{"formula": "PbNaB5O9", "sg": "#14", "case": "fluorine at the lead position", "xc": "ML-HSE06 hybrid DFT", "remark": "further charges may be stable", "trap level Et − Ev (0/1-) [eV]": 1.77}
{"formula": "InSbS4", "sg": "#82", "case": "sulfur antisite on the antimony site", "xc": "ML-HSE06 hybrid DFT", "remark": "further charges may be stable", "trap level Et − Ev (0/1-) [eV]": 1.52}
{"formula": "Ga2BaSe4", "sg": "#66", "case": "potassium at the barium position", "xc": "ML-r²SCAN+rVV10 with HSE06 band edges", "remark": "further charges may be stable", "trap level Et − Ev (0/1-) [eV]": 0.37}
{"formula": "RbBS3", "sg": "#14", "case": "hydrogen in an interstitial position", "xc": "ML-r²SCAN with HSE06 band edges", "remark": "further charges may be stable", "trap level Et − Ev (0/1-) [eV]": 1.27}
{"formula": "silicon", "sg": "#64", "case": "vacancy", "xc": "ML-r²SCAN+rVV10 with HSE06 band edges", "remark": "further charges may be stable", "trap level Et − Ev (0/1-) [eV]": 0.47}
{"formula": "distrontium germanide", "sg": "#62", "case": "strontium vacancy", "xc": "ML-r²SCAN with HSE06 band edges", "remark": "further charges may be stable", "trap level Et − Ev (0/1-) [eV]": 0.01}
{"formula": "yttrium(III) oxide", "sg": "#12", "case": "europium at the yttrium position", "xc": "ML-r²SCAN with HSE06 band edges", "remark": "further charges may be stable", "trap level Et − Ev (0/1-) [eV]": 3.75}
{"formula": "scandium orthophosphate", "sg": "#143", "case": "hafnium at the scandium position", "xc": "ML-r²SCAN with HSE06 band edges", "remark": "further charges may be stable", "trap level Et − Ev (0/1-) [eV]": 6.28}
{"formula": "Sr4As2O", "sg": "I4/mmm", "case": "B on O's site", "xc": "ML-r²SCAN+rVV10 with HSE06 band edges", "remark": "further charges may be stable", "trap level Et − Ev (0/1-) [eV]": 1.11}
{"formula": "Al3RhS6", "sg": "R-3", "case": "Rh on S's site", "xc": "ML-r²SCAN with HSE06 band edges", "remark": "further charges may be stable", "trap level Et − Ev (0/1-) [eV]": 1.51}
{"formula": "BiSb3Te6", "sg": "#166", "case": "nitrogen at the tellurium position", "xc": "ML-r²SCAN+rVV10 with HSE06 band edges", "remark": "further charges may be stable", "trap level Et − Ev (0/1-) [eV]": 0.00}
{"formula": "Ga3InP4", "sg": "#215", "case": "nickel at the gallium position", "xc": "ML-r²SCAN with HSE06 band edges", "remark": "further charges may be stable", "trap level Et − Ev (0/1-) [eV]": 0.52}
{"formula": "Mg5SeS4", "sg": "#139", "case": "iron at the magnesium position", "xc": "ML-HSE06 hybrid DFT", "remark": "further charges may be stable", "trap level Et − Ev (0/1-) [eV]": 3.08}
{"formula": "wurtz-kesterite copper zinc silicon sulfide", "case": "boron at the silicon position", "xc": "ML-r²SCAN with HSE06 band edges", "remark": "further charges may be stable", "trap level Et − Ev (0/1-) [eV]": 0.29}
{"formula": "SrSiN2", "sg": "#14", "case": "lithium at the strontium position", "xc": "ML-DD-RSH-CAM", "remark": "further charges may be stable", "trap level Et − Ev (0/1-) [eV]": 0.66}
{"formula": "OsTe2", "sg": "Pnnm", "case": "N on Te's site", "xc": "ML-r²SCAN with HSE06 band edges", "remark": "further charges may be stable", "trap level Et − Ev (0/1-) [eV]": 0.66}